Properties predicted by machine learning for possibly hypothetical materials (not calculations)

[ML-r2SCAN] monoclinic Pt4Pd5V2 (No. 10): imaginary part of the dielectric constant due to interband transitions at 2 eV = 31.8
[ML-r2SCAN] tetragonal PdMgAs (No. 129): imaginary part of the dielectric constant due to interband transitions at 2 eV = 3.69
[ML-r2SCAN] orthorhombic Pd2LaMg (No. 38): imaginary part of the dielectric constant due to interband transitions at 2 eV = 13.8
[ML-r2SCAN] BaSrPtAg (Amm2): imaginary part of the dielectric constant due to interband transitions at 2 eV = 11.6
[ML-r2SCAN] ZnNb2Se4 (C2/m): imaginary part of the dielectric constant due to interband transitions at 2 eV = 6.48
[ML-r2SCAN] monoclinic Al2Pt8Mg (No. 12): imaginary part of the dielectric constant due to interband transitions at 2 eV = 23.2
[ML-r2SCAN] monoclinic In2Ti3 (No. 15): imaginary part of the dielectric constant due to interband transitions at 2 eV = 22.3
[ML-r²SCAN+rVV10] rhombohedral Zr5As2Sb4 (No. 166): imaginary part of the dielectric constant due to interband transitions at 2 eV = 19.3
[ML-r2SCAN] tetragonal NiCu3La2P4 (No. 115): imaginary part of the dielectric constant due to interband transitions at 2 eV = 18.2
[ML-r2SCAN] trigonal Au12Rh6Pd9Ag3Fe2 (No. 149): imaginary part of the dielectric constant due to interband transitions at 2 eV = 20.1
[ML-r²SCAN+rVV10] tetragonal UY15EuLa9S26 (No. 123): imaginary part of the dielectric constant due to interband transitions at 2 eV = 3.16
[ML-r2SCAN] Sc12ZnAu2Se6 (C2/m): imaginary part of the dielectric constant due to interband transitions at 2 eV = 11.0
[ML-r2SCAN] tetragonal Ru6Ir6Ga3Mg2 (No. 115): imaginary part of the dielectric constant due to interband transitions at 2 eV = 38.5
[ML-r2SCAN] trigonal Ir7Rh2 (No. 162): imaginary part of the dielectric constant due to interband transitions at 2 eV = 38.0
[ML-r2SCAN] tetragonal Ir4Pd3ScBa2 (No. 115): imaginary part of the dielectric constant due to interband transitions at 2 eV = 19.1
[ML-r2SCAN] trigonal Ca2Ga2Si4TcRh (No. 164): imaginary part of the dielectric constant due to interband transitions at 2 eV = 17.4